Within ML-DFT (r2SCAN), Ca₃Cd₂As₇ (calcium cadmium arsenide) (space group Ama2) is found to have a F_vib(600 K) of -188 meV/atom.
MoGeF₆ (space group P3̄1c) was studied in ML-r²SCAN+U, where its F_vib(600 K) equals -95 meV/atom.
KNaHfI₆O₁₈ (space group R3̄) was studied in ML-DFT (r2SCAN), where its F_vib(600 K) equals -80 meV/atom.
GdCrBiO₆ (gadolinium chromium bismuth oxide) (space group I4̄2d) was studied in ML-r²SCAN+U, where its F_vib(600 K) equals -74 meV/atom.
Cs3BiO7 (space group P-1) was studied in ML-DFT (r2SCAN), where its F_vib(600 K) equals -140 meV/atom.
Ba₄LuSbO₈ (space group P1) was studied in ML-DFT (r2SCAN), where its F_vib(600 K) equals -106 meV/atom.
SrRh₂O₆ (strontium rhodium oxide) (space group C2) was studied in ML-DFT (r2SCAN), where its F_vib(600 K) equals -49 meV/atom.
CaCr2Si2 (space group I4/mmm) was studied in ML-DFT (r2SCAN), where its F_vib(600 K) equals -97 meV/atom.